Estimates for ideal, clean interfaces

trigonal ZrTe2(0001) covered by tetragonal TiAl(001); surrogate r2SCAN+rVV10; W_sep: 2.02 J m⁻²
cubic CoSi2(110) covered by body-centered cubic W(111); surrogate r2SCAN+rVV10; W_sep: 4.41 J m⁻²
trigonal MgI2(0001) covered by monoclinic HfZrO4(001) [ferroelectric hafnia (100)]; surrogate r2SCAN+rVV10; W_sep: 0.32 J m⁻²
orthorhombic SnS(100) covered by cubic NiMnSb(110); surrogate r2SCAN+rVV10 (remark: this method failed a lab check: work of separation); W_sep: 0.9 J m⁻²
cubic BaSnO3(110) covered by tetragonal Rb2HgO2(001); surrogate r2SCAN+rVV10; W_sep: 0.38 J m⁻²
cubic GeTe(100) covered by cubic MgAg(100); surrogate r2SCAN+rVV10 (remark: this method failed a lab check: work of separation); W_sep: 1.12 J m⁻²
CuPd(110) coating on TaN-terminated TaN(11−21) (ε-TaN type); surrogate r2SCAN+rVV10 (remark: this method has passed no lab check, and failed one on pairs that react); W_sep: 3.1 J m⁻²
P-3m1 Sb2Te(0001) on I4/mmm Dy2O2Te(103); surrogate r2SCAN+rVV10 (remark: this method failed a lab check: work of separation); W_sep: 0.34 J m⁻²
Im-3m Mo(110) on R-3m PtCoO2(0001); surrogate r2SCAN+rVV10; W_sep: 6.86 J m⁻²
rhombohedral MgCN2(01-12) covered by cubic TaC(100); surrogate r2SCAN+rVV10 (remark: this method failed a lab check: work of separation); W_sep: 1.1 J m⁻²
chalcopyrite CuBS2(101) covered by hexagonal V2AlC(0001); surrogate r2SCAN+rVV10 (remark: this method failed a lab check: work of separation); W_sep: 3.14 J m⁻²
cubic ZrIr3(100) covered by fcc Cu(111); surrogate r2SCAN+rVV10; W_sep: 4.16 J m⁻²
tetragonal MoSi2(001) covered by tetragonal Ta2Ni(110); surrogate r2SCAN+rVV10; W_sep: 4.65 J m⁻²
Pm-3m YbHg(100) on Pm-3m HoTl(110); surrogate r2SCAN+rVV10; W_sep: 1.96 J m⁻²
Pm-3m SrMg(100) on P-4m2 AlInP2(001) [zincblende (100)]; surrogate r2SCAN+rVV10 (remark: this method failed a lab check: work of separation); W_sep: 1.82 J m⁻²
cubic K2Pt(110) covered by WC-type ZrTe(10-11); surrogate r2SCAN+rVV10 (remark: this method failed a lab check: work of separation); W_sep: 1.62 J m⁻²